Properties predicted by machine learning for materials that may not exist:

* Y3PtAg2In3 (P-62m): ML-r²SCAN (remark: probably metallic, and in good metals electrons carry most of the heat) minimum lattice contribution to the thermal conductivity 0.577 W/(m·K)
* YAsS4 (I-4), V_S^0 defect: ML-r²SCAN net moment change per monovacancy (ΔM_vac) -0.001 μB
* Sr5Dy8Zn4O21 (I4/m): ML-PBE0 (remark: 4f levels left out) predicted direct band gap 5.71 eV
* MgAgGaAl2 (I4mm): ML-r²SCAN elastic modulus c66 31.1 GPa
* Y4Ho2Pd4Pt2O17 (P-1): ML-HSE (remark: 4f levels left out) predicted direct band gap 2.34 eV
* AlSiS3 (P-31m): ML-r²SCAN + spin-orbit coupling coefficient α of the linear-in-k spin splitting in the conduction band 0.0000 eV Å
* La2Ag4MgB3 (P-4m2): ML-r²SCAN smallest eigenvalue of the unscreened plasma frequency tensor 3.10 eV
* PuH4Zn4(PuH3)(PO4)3 (Cm): ML-r²SCAN shifted to the HSE06 gap birefringence at 589 nm 0.034
* Si2V2O7 (C2/m): ML-r²SCAN+U saturation magnetisation μ_0M_s 0.001 T
* LaSmGa2S6 (Pnma): ML-r²SCAN conduction-band effective mass along c 0.94 m₀
* NbPt3Sn (I4mm): ML-r²SCAN elastic modulus c13 146 GPa
* Ba6Ca9In3Mo4As17 (Pnma), at T = 300 K: ML-r²SCAN 100 × τ_4ph⁻¹/τ_total⁻¹ for heat-carrying modes 5.45
* Y8Sb3Te4S (R-3m): ML-r²SCAN+rVV10 elastic modulus c11 123 GPa
* YGaFe2W2C (R-3m): ML-r²SCAN universal anisotropy factor A_U 0.52
* Mn2Au2Zn7 (C2/m): ML-r²SCAN universal anisotropy factor A_U 1.75
* Sn2O3F2 (P-1): ML-r²SCAN shifted to the HSE06 gap predicted excess of the optical onset over the energy gap 0.353 eV